Machine-learning estimates, not calculations

Compound & Functional & Remark & Result \\
\hline
film of orthorhombic LaYO$_3$(001) on cubic SnF$_3$(110) & ML-predicted r2SCAN+rVV10 & - & separation work 1.34 J m-2 \\
C2/c LuNbO4(010) on Fm-3m ZrO2(110) & ML-predicted r2SCAN+rVV10 & - & separation work 1.12 J m-2 \\
Ga(010) on PdSi(011) (MnP structure) & ML-predicted r2SCAN+rVV10 & this method has passed no lab check, and failed one on pairs that react & ideal work of separation (W$_{sep}$) 2.02 J m-2 \\
film of zinc-blende AlSb(100) on orthorhombic Rh$_2$S$_3$(100) & ML-predicted r2SCAN+rVV10 & - & separation work 1.97 J m-2 \\